Estimates, from a fitted model

ML-estimated enthalpy of formation [eV/atom]:
ordered Zn₀.₅Hg₀.₅ is -0.02
Li3DyBr6 is -2.0
Sm₁.₉₁Bi₀.₀₉Ir₂O₇ is -2.2
BiH3 is 0.28
Ni₃Ru is 0.05
TiCdFeO4F is -2.4
SrB₂H₈ is -0.36
Rb₃AlBr₆ is -1.9
Sn₁₂Mo is -0.04
Mo₃.₇₁Pt₀.₂₉ is -0.01
BiF4 [P21/c] is -2.1
AgPbN is 0.39
PrTmO₃ is -3.9
Cs₂LiYbF₆ is -3.6
BaCd3C6SO15 is -1.6
Dy₂Sn₂S₇ [Fd-3m] is -1.4